Predictions of a model fitted to DFT for real and hypothetical materials.

formula	symmetry	method	result
rhombohedral Bi2Se2S	R-3m	ML-HSE06+D3	electronic permittivity 14.5
orthorhombic GaB	Pnma	ML-r²SCAN, quasi-harmonic to first order	mean linear thermal expansion at 300 K by r2SCAN 12.9 10⁻⁶/K